About these data: all values are estimated by a machine-learned model of the named method and are neither calculated nor measured. Some random noise has been added.

The ML-predicted hybrid DFT (HSE06) number for the Eb for neutral pair from neutral constituents (positive = bound) of Vac(Se)-Te(Se) in 2H-WSe2 is 0.6 eV.
Modelling tin-site phosphorus paired with a palladium interstitial defect (P<sub>Sn</sub>–Pd<sub>i</sub>) in rutile tin(IV) oxide with ML-predicted hybrid DFT (HSE06), one finds that the binding energy for neutral defects (positive means attraction) is 2.45 eV.
For the binding energy E_b (isolated defects minus complex) for neutral defects of H in an interstitial position next to Ni in an interstitial position (H(i)–Ni(i)) in cubic BN (F-43m), ML-predicted hybrid DFT (HSE06) yields 2.8 eV.
For a vacancy of Cd next to Se on Te's site in zinc-blende CdTe (F-43m), ML-predicted hybrid DFT (HSE06) gives the binding energy (neutral defects, positive means attraction) as -0.1 eV.
The binding energy (neutral defects, positive if bound) that ML-predicted hybrid DFT (HSE06) assigns to a vanadium interstitial complexed with a manganese interstitial in zinc blende AlAs is about 1.94 eV.
